Estimates, from a fitted model

# ML-estimated characteristic Debye temperature [kelvin]; ML-estimated bulk modulus B [GPa]; ML-estimated atomic volume [Å³]; ML-estimated shear modulus [GPa]; ML-estimated thermal conductivity κ [W/m·K]
Mo1 Nb2 Ta1: 287, 197, 17.4, 56, 65
Cu2 O4 Sn1 Sr1: 327, 92, 14.5, 33.3, 3.05
CdS<sub>0.74</sub>Se<sub>0.26</sub>: 206, 59, 26, 17.4, 6.0
Ga0.9595Al0.0505Co0.495Ti0.495: 429, 140, 14.1, 76, 18.1
Co11 Rh2: 427, 194, 11.6, 83, 101
Bi2 Pd2 Sm1: 159, 84, 23, 21.6, 12.8
As10 Ge3 Rb6 Sn6: 178, 23.0, 31, 13.4, 1.14
Cs4 Ga9 S9: 200, 24.0, 28, 13.8, 1.30
As2 Rh2 Sm1: 304, 130, 17.5, 57, 15.0
Al<sub>0.4</sub>Fe<sub>0.6</sub>O<sub>2</sub>H: 694, 154, 8.4, 82, 6.2
Eu1 Fe2 Si2: 365, 87, 16.4, 67, 7.0
Cl1 N1: 143, 5.8, 24, 3.40, 2.20
Bi1 Ga1 Te4 Tl2: 135, 24.5, 32, 13.0, 0.384
Ge1 Ni2 P1 Pr1: 378, 125, 15.8, 64, 18.3
LiAgP2O6: 376, 53, 12.3, 24.9, 1.33
V<sub>0.1</sub>Co<sub>1.9</sub>: 449, 183, 11.2, 79, 47.7